At the ML-r²SCAN with HSE06 band edges level, interstitial Hf (Hf_{i}) in LuY3O6 (space group C2) (at the chemical potential limit most favorable to the defect) (remark: further charges may be stable) shows an E_form (E_F at midgap) of -0.36 eV. According to ML-r²SCAN+rVV10 with HSE06 band edges, interstitial H in NaMg4As3 (space group P4/mmm) (in the growth that favours it most) (remark: further charges may be stable) has an E_form (E_F at midgap) of 1.49 eV. According to ML-r²SCAN+rVV10 with HSE06 band edges, F vacancy in BaSnF4 (space group P4/nmm) (in the growth that favours it most) (remark: further charges may be stable) has an E_form (E_F at midgap) of 0.12 eV. At the ML-r²SCAN+rVV10 with HSE06 band edges level, a Cu-for-Ga substitution (Cu_{Ga}) in Ag2GaAlTe4 (space group I-4) (at the chemical potential limit most favorable to the defect) (remark: further charges may be stable) shows an E_form (E_F at midgap) of 0.30 eV. According to ML-r²SCAN+rVV10 with HSE06 band edges, a Mn-for-Hg substitution (Mn_{Hg}) in ordered Mg0.5Hg0.5Se (space group P3m1) (at the chemical potential limit most favorable to the defect) (remark: further charges may be stable) has an E_form (E_F at midgap) of -0.07 eV. At the ML-r²SCAN with HSE06 band edges level, a Cr-for-Li substitution (Cr_{Li}) in lithium nitridoborate (Li3BN2) (space group P21/c) (at the chemical potential limit most favorable to the defect) (remark: further charges may be stable) shows an E_form (E_F at midgap) of 2.21 eV. According to ML-r²SCAN with HSE06 band edges, N on O's site in In2Si2O7 (space group C2/m) (in the growth that favours it most) (remark: further charges may be stable) has an E_form (E_F at midgap) of 2.60 eV. At the ML-r²SCAN with HSE06 band edges level, Ga vacancy in K3GaTe3 (space group P21/c) (in the growth that favours it most) (remark: further charges may be stable) shows an E_form (E_F at midgap) of 1.08 eV.